A fitted model's guesses for real and hypothetical materials (not first-principles results):

ML-r2SCAN gives YC2/InAlP2(001) an interface energy of -0.42 J/m².
ML-r2SCAN predicts that MgRh on Si(001) has an interface energy of -0.80 J/m².
ML-r2SCAN predicts that Ag3Sn on c-BN(001) has an interface energy of 4.94 J/m².
ML-r2SCAN predicts that Ho/InP(001) has an interface energy of -3.52 J/m².
ML-r2SCAN gives YIn3/α-Ga2O3(0001) an interface energy of -2.46 J/m².
ML-r2SCAN predicts that Ti5Ge3 on Si(111) has an interface energy of 0.66 J/m².
ML-r2SCAN predicts that NbNi3 on CdS(10-10) has an interface energy of 0.85 J/m².
ML-r2SCAN gives NiBi2/ZnS(110) an interface energy of 0.59 J/m².
ML-r2SCAN gives Ga/diamond(111) an interface energy of 3.09 J/m².
ML-r2SCAN gives TiB/AlN(0001) an interface energy of 2.18 J/m².
ML-r2SCAN gives Lu5Si3/CdS(0001) an interface energy of -1.99 J/m².
ML-r2SCAN gives CuS2/Cd2SeTe(110) an interface energy of 0.14 J/m².
ML-r2SCAN predicts that YPd3/AlGaSb2(110) has an interface energy of 0.03 J/m².
ML-r2SCAN gives MoNi3/InAlAs2(001) an interface energy of 0.82 J/m².
ML-r2SCAN gives NiAl/Si(111) an interface energy of 0.78 J/m².
ML-r2SCAN predicts that V3Pd on In2AsP(001) has an interface energy of 0.19 J/m².
ML-r2SCAN predicts that Tl on AlP(001) has an interface energy of 1.04 J/m².
ML-r2SCAN predicts that Hf5Ge3/ZnO(0001) has an interface energy of -3.02 J/m².
ML-r2SCAN gives MgEr/Si(111) an interface energy of -0.52 J/m².
ML-r2SCAN gives YRh5/AlGaSb2(110) an interface energy of -1.09 J/m².
ML-r2SCAN gives Zr3Ir/ZnS(110) an interface energy of -0.61 J/m².
ML-r2SCAN predicts that V2Ga5 on CdS(0001) has an interface energy of 0.74 J/m².
ML-r2SCAN predicts that Lu3Si5/Cd2SeTe(110) has an interface energy of -0.21 J/m².
ML-r2SCAN predicts that Fe3Si/Cd2SeTe(110) has an interface energy of 2.10 J/m².
ML-r2SCAN predicts that Y3Au2/Cd2SeTe(001) has an interface energy of -1.51 J/m².
ML-r2SCAN gives YS/ZnTe(001) an interface energy of -0.24 J/m².
ML-r2SCAN gives VPt on Si(001), with segregated Se an interface energy of 0.36 J/m².
ML-r2SCAN predicts that α-FeSi2/AlN(0001) has an interface energy of 1.77 J/m².
ML-r2SCAN gives LaRh2 on InAlAs2(110) an interface energy of -0.10 J/m².
ML-r2SCAN predicts that MoPt2Si3/SiGe(110) has an interface energy of 0.81 J/m².
ML-r2SCAN predicts that ScAg on Ge(110) has an interface energy of -0.97 J/m².
ML-r2SCAN predicts that ZrNi/AlN(10-10) has an interface energy of 1.59 J/m².